Predictions of a model fitted to DFT for materials that may not exist (not first-principles results)

Calculations on Hg₃MnCsP₂Se₄S₆ (space group #2) with ML-r2SCAN+rVV10 yield a predicted band gap of 0.34 eV.
Calculations on the Os(0001)/C-terminated MoC(0001) interface with ML-r2SCAN+rVV10 (remark: this method failed a lab check) yield an interfacial cleavage energy of 6.43 J/m2.